Surrogate-model predictions for possibly hypothetical materials (not simulated directly):

ML-r2SCAN+rVV10 run on P2NbAl6 [C2/m] finished: spectral position of the reflectivity minimum = 514 nm
ML-DFT (r2SCAN) run on zinc metatitanate [Amm2, #38] finished: index of refraction (n) = 2.19
ML-DFT (r2SCAN) run on ScPtSb [F-43m, #216] finished: effective longitudinal optical phonon frequency = 23.6 meV
ML-r2SCAN+rVV10 run on C8H9BrO2 [Cmc21] finished: band-gap shift per unit pressure = -127 meV/GPa